# Learned estimates of DFT results for materials that may not exist (not first-principles results)

ML-DFT (r2SCAN) gives a (112̄1) slab of hexagonal Al₂Mo (P6₂22) a surface energy of 1.92 J/m².

ML-DFT (r2SCAN) predicts that a (301̄) slab of monoclinic SnZn₃₁O₁₆Po₁₆ (C2) has a surface energy of 0.31 J/m².